At the ML-r²SCAN level, an Ir₂P contact to GaSb(110) shows an interface energy E_int of 0.66 J/m^2.
At the ML-r²SCAN level, a TaRu contact to ZnTe(001) shows an interface energy E_int of 0.84 J/m^2.
At the ML-r²SCAN level, an Y₃Si₅ contact to CdTe(110) shows an interface energy E_int of -0.09 J/m^2.
At the ML-r²SCAN level, a Nb₃Sb contact to GaSb(100) shows an interface energy E_int of 0.95 J/m^2.
At the ML-r²SCAN level, a ScAs contact to InAlAs₂(110) shows an interface energy E_int of 0.79 J/m^2.
According to ML-r²SCAN, ZrRu on H-terminated diamond(001) has an interface energy E_int of 2.41 J/m^2.
According to ML-r²SCAN, an Yb₃Si₅ contact to c-BN(001) has an interface energy E_int of 3.73 J/m^2.
According to ML-r²SCAN, a TiGe₂ contact to β-Ga₂O₃(010) has an interface energy E_int of -0.02 J/m^2.
At the ML-r²SCAN level, an YNi₅ contact to AlN(10-10) shows an interface energy E_int of 1.80 J/m^2.
At the ML-r²SCAN level, a TaB contact to InAlAs₂(110) shows an interface energy E_int of 2.00 J/m^2.
At the ML-r²SCAN level, a TiNi₂Ga contact to AlSb(110) shows an interface energy E_int of 0.68 J/m^2.
At the ML-r²SCAN level, an Y₂In contact to GaP(100) shows an interface energy E_int of -1.51 J/m^2.